monoclinic SrAl6Te9Pd3O4 (Cc, No. 9)
functional: ML-r2SCAN
predicted least direct gap: 0.8 eV

SeGeF6 (P-1)
functional: ML-r2SCAN+rVV10 shifted to the HSE06 gap
birefringence at 589 nm: 0.13

orthorhombic ZrPSe (Immm, No. 71)
functional: ML-r2SCAN
elastic constant (C11): 203 GPa

triclinic C28H24Co2P6O12 (P-1, No. 2)
functional: ML-r2SCAN+rVV10 shifted to the HSE06 gap
refractive index at long wavelengths: 1.8

Rb2LiIrF6 (Fm-3m), (110) surface
functional: ML-r2SCAN
filled surface states above valence top: 0.41 eV

trigonal FeIn2Sc4YSi4C2 (P3m1, No. 156)
functional: ML-r2SCAN
highest plasma frequency: 2.9 eV

P4/nmm Bi2OS2(001) contacted by Pm-3m YPd3(111)
functional: ML-r2SCAN+rVV10 with HSE06 band edges
remark: this method failed a lab check
hole barrier: 1.2 eV

orthorhombic In2Ir3Ba2 (Cmcm, No. 63)
functional: ML-r2SCAN
resistivity times mean free path along best axis: 21 ×10⁻¹⁶ Ω m²